Output of a DFT surrogate for materials that may not exist:

[ML-r2SCAN] cubic PrCo3B in Pm-3m, cubic (remark: 4f moments left out): energy by which FM order is favored over the best competing order = -12 meV per magnetic atom
[ML-r2SCAN] hexagonal Ir2Ni3Sn in P6_3/mmc, hexagonal: energy by which FM order is favored over the best competing order = 3 meV per magnetic atom
[ML-r2SCAN] monoclinic Ca5V6P4Pb5O40 in Cm, monoclinic: energy by which FM order is favored over the best competing order = -1 meV per magnetic atom
[ML-r2SCAN] Al3Cu3Rh2 in R3: energy by which FM order is favored over the best competing order = 3 meV per magnetic atom